Machine-learning estimates, not calculations

α-alumina [R-3c, rhombohedral], La–Sn defect pair (La(Al)–Sn(Al)) by ML-HSE (remark: shallow levels aren't counted) → (+2/+1) level relative to the valence band maximum 0.47 eV
cubic scandium oxide, F–La defect pair (F(O)–La(Sc)) by estimated HSE (remark: shallow levels aren't counted) → (+1/-1) level relative to the valence band maximum 5.13 eV